Estimated by a model fitted to DFT

Formula & Functional & Remark & Work of separation [J m⁻²] \\
\hline
cubic LiTl(110)/tetragonal InGaP2(112) [zincblende (110)] & ML-predicted r2SCAN+rVV10 & this method failed a lab check: work of separation & 1.02 \\
hexagonal SrPd5(11-21)/hexagonal ruthenium(0001) & ML-predicted r2SCAN+rVV10 & - & 3.49 \\
orthorhombic trinickel boride (010)/tetragonal magnesium germanium phosphide (101) & ML-predicted r2SCAN+rVV10 & this method failed a lab check: work of separation & 3.62 \\
tetragonal zirconia(100)/monoclinic beryllium diphosphide (110) & ML-predicted r2SCAN+rVV10 & - & 0.64 \\
rhombohedral sodium nitrate (0001)/rhombohedral zinc metatitanate (0001) & ML-predicted r2SCAN+rVV10 & - & 0.43 \\
Al3Sc(111) on N-ended TaN(10−12) (tungsten carbide structure) & ML-predicted r2SCAN+rVV10 & this method has passed no lab check, and failed one on pairs that react & 2.91 \\
tetragonal TiGa3(112)/tetragonal molybdenum disilicide (001) & ML-predicted r2SCAN+rVV10 & - & 2.69 \\
hexagonal tungsten diselenide (0001)/tetragonal silver indium selenide (110) & ML-predicted r2SCAN+rVV10 & - & 0.24 \\
film of rhodium(001) on palladium monosilicide (011) & ML-predicted r2SCAN+rVV10 & this method has passed no lab check, and failed one on pairs that react & 4.15 \\
cubic rhodium(100)/cubic zinc gallate (100) & ML-predicted r2SCAN+rVV10 & this method failed a lab check: work of separation & 2.25 \\
hexagonal magnesium diboride (10-11)/cubic ruthenium monosilicide (100) & ML-predicted r2SCAN+rVV10 & this method failed a lab check: work of separation & 2.98 \\
P63/mmc Ru(0001) on Fm-3m PtSn2(110) & ML-predicted r2SCAN+rVV10 & - & 2.89 \\
Im-3m Ta(110) on Pm-3m NiAl(111) & ML-predicted r2SCAN+rVV10 & - & 4.28 \\
hexagonal yttrium disilicide (10-11)/hexagonal YGa2(11-20) & ML-predicted r2SCAN+rVV10 & - & 1.68 \\
Pm-3m PdCu3(110) on Pm-3m FeRh(110) & ML-predicted r2SCAN+rVV10 & - & 3.54 \\
rhombohedral B13C2(01-12)/hexagonal tungsten disulfide (0001) & ML-predicted r2SCAN+rVV10 & this method failed a lab check: work of separation & 0.6 \\
hexagonal thulium(10-11)/hexagonal hafnium(10-10) & ML-predicted r2SCAN+rVV10 & - & 2.95 \\
cubic gold(111)/cubic PrHg(110) & ML-predicted r2SCAN+rVV10 & - & 2.41 \\
P63/mmc Hf(10-11) on Pm-3m ZrRu(100) & ML-predicted r2SCAN+rVV10 & - & 5.61 \\
tetragonal tungsten disilicide (001)/cubic trivanadium silicide (110) & ML-predicted r2SCAN+rVV10 & - & 4.96 \\
cubic HfRu(110)/cubic praseodymium(III) oxide (110) & ML-predicted r2SCAN+rVV10 & this method failed a lab check: work of separation & 1.89 \\
hexagonal aluminum diboride (0001)/rhombohedral strontium uranate (01-12) & ML-predicted r2SCAN+rVV10 & this method failed a lab check: work of separation & 1.96 \\
tetragonal dihafnium silicide (001)/cubic rubidium calcium fluoride (110) & ML-predicted r2SCAN+rVV10 & this method failed a lab check: work of separation & 1.12 \\
film of tantalum(110) on Sc-terminated scandium diboride (11−21) & ML-predicted r2SCAN+rVV10 & this method has passed no lab check, and failed one on pairs that react & 2.7 \\
orthorhombic barium titanate (100)/tetragonal lanthanum oxyfluoride (100) & ML-predicted r2SCAN+rVV10 & - & 2.06 \\
tetragonal Mn2Au(110)/hexagonal pentatitanium trisilicide (0001) & ML-predicted r2SCAN+rVV10 & - & 3.04 \\
film of zinc(0001) on hafnium monosilicide (210) & ML-predicted r2SCAN+rVV10 & this method has passed no lab check, and failed one on pairs that react & 1.88 \\
cubic TmMg(100)/cubic lithium chloride (100) & ML-predicted r2SCAN+rVV10 & this method failed a lab check: work of separation & 0.67 \\
monoclinic molybdenum dioxide (010)/trigonal AgScSe2(10-12) & ML-predicted r2SCAN+rVV10 & this method failed a lab check: work of separation & 0.51 \\
rhombohedral bismuth triiodide (01-12)/tetragonal barium molybdate (001) & ML-predicted r2SCAN+rVV10 & - & 0.35 \\
Fm-3m InTe(110) on P21/m NbSe3(001) & ML-predicted r2SCAN+rVV10 & - & 0.51 \\
hexagonal Ru7B3(11-20)/cubic iridium(111) & ML-predicted r2SCAN+rVV10 & - & 5.03 \\